Estimated by a model fitted to DFT

I41/amd Sn(101) on Cmcm TaB(010) / ML-r²SCAN+rVV10 / work of separation per unit area: 3.4 J/m^2
cubic Si(110) with a rhombohedral NaScO2(10-14) overlayer / ML-r²SCAN+rVV10 / work of separation per unit area: 0.9 J/m^2
monoclinic TaSe3(001) with a hexagonal NbAu2(10-11) overlayer / ML-r²SCAN+rVV10 / work of separation per unit area: 1.4 J/m^2
cubic BaZrO3(100) with a cubic LuPd(111) overlayer / ML-r²SCAN+rVV10 (remark: this method failed a lab check: work of separation) / work of separation per unit area: 2 J/m^2